Machine-learning estimates, not calculations

When In on Hf's site next to Y on Hf's site in monoclinic HfO2 (space group P21/c) is calculated with ML-predicted HSE06 (remark: shallow levels aren't counted), the ε(+/0) − Ev is 0.28 eV.
We ran ML-HSE06 on substitutional carbon on the aluminum site next to substitutional nickel on the aluminum site (C_Al–Ni_Al) in α-aluminium oxide (remark: shallow levels aren't counted) and found that its ε(2-/3-) − Ev is 6.34 eV.
We ran ML-estimated HSE06 on Fe on Zr's site next to Si on O's site in monoclinic ZrO2 (space group P21/c) (remark: shallow levels aren't counted) and found that its ε(2+/+) − Ev is 3.15 eV.